Surrogate-model predictions

α-quartz SiO2 (P3221), nearest-neighbour pair of an extra H atom between lattice sites and one Nb atom in place of a host Si atom by ML-estimated HSE06 -> binding energy for Nb_Si(0) + H_i(-1) → Nb_Si–H_i(-1) 1.2 eV
silicon, silver atom occupying a silicon site paired with substitutional manganese on the silicon sublattice by ML-estimated HSE06 (remark: shallow levels aren't counted) -> location of ε(+1/0) above the valence band edge 0.15 eV
2H-WSe2 (P63/mmc), C on Se's site next to a vacancy of W by ML-HSE06 -> binding energy at E_F = the valence band's top 1.2 eV
rhombohedral LaAlO3, mobile interstitial S [-2] by ML-predicted r2SCAN -> rate-limiting migration barrier 1.29 eV